Machine-learning estimates, not calculations

Sn-terminated 211 MAX-structured Ti2SnC(0001)–La(111) interface | estimated r²SCAN+rVV10 (remark: this method has passed no lab check, and failed one on pairs that react) | work of separation: 2.7 J m⁻²
Fm-3m Pd(111) on Im-3m Li(110) | estimated r²SCAN+rVV10 | work of separation: 3.1 J m⁻²
PtGe(001) deposited on CaGe2O5(100) | estimated r²SCAN+rVV10 (remark: this method failed a lab check: work of separation) | work of separation: 0.8 J m⁻²
Li(111) deposited on NaO(10-10) | estimated r²SCAN+rVV10 (remark: this method failed a lab check: work of separation) | work of separation: 1.2 J m⁻²
AlInP2(100) [zincblende (110)] deposited on Ba2MgWO6(100) | estimated r²SCAN+rVV10 | work of separation: 1.1 J m⁻²
TbHg(111) deposited on HfSi2(001) | estimated r²SCAN+rVV10 | work of separation: 2.5 J m⁻²
MoN-terminated δ-MoN-structured MoN(11−20)–Sc(0001) interface | estimated r²SCAN+rVV10 (remark: this method has passed no lab check, and failed one on pairs that react) | work of separation: 4.2 J m⁻²
YNi2(100) deposited on Co2FeSi(111) | estimated r²SCAN+rVV10 | work of separation: 4.2 J m⁻²
Pm-3m ScPd3(100) on F-43m CdS(100) | estimated r²SCAN+rVV10 (remark: this method failed a lab check: work of separation) | work of separation: 2.5 J m⁻²
CaMg2As2(10-11) deposited on SnS(100) | estimated r²SCAN+rVV10 | work of separation: 0.5 J m⁻²
Rh(001) on Ta2O5(111) (B-type pentoxide structure) | estimated r²SCAN+rVV10 (remark: this method failed a lab check: a work of adhesion's change between two substrates) | work of separation: 1.4 J m⁻²
Li(110) deposited on Ta2Te3(20-1) | estimated r²SCAN+rVV10 | work of separation: 1.3 J m⁻²
AlF3(11-20) deposited on LaInO3(100) | estimated r²SCAN+rVV10 | work of separation: 1.4 J m⁻²
Ru(10-11) deposited on YAlO3(001) | estimated r²SCAN+rVV10 (remark: this method failed a lab check: work of separation) | work of separation: 1.7 J m⁻²
P4/nmm TaMoN(001) on Fm-3m CaTe(100) | estimated r²SCAN+rVV10 (remark: this method failed a lab check: work of separation) | work of separation: 0.8 J m⁻²
Pm-3m NdCd(111) on P-3c1 Mg4Nb2O9(0001) | estimated r²SCAN+rVV10 (remark: this method failed a lab check: work of separation) | work of separation: 2.1 J m⁻²